Neural-network predictions (not calculations):

We ran ML-r²SCAN on TbRbAs2 (space group Pnma) and found that its E_f is -1.08 eV atom⁻¹.
When Cd2MgGeTe4 (space group I-42m, tetragonal) is calculated with ML-HSEsol, the E_f is -0.44 eV atom⁻¹.
When InGa3S5 (space group R32, rhombohedral) is calculated with ML-r2SCAN+rVV10, the E_f is -0.74 eV atom⁻¹.
We ran ML-r²SCAN on Sc10V10C19 (space group R-3m) and found that its E_f is -0.61 eV atom⁻¹.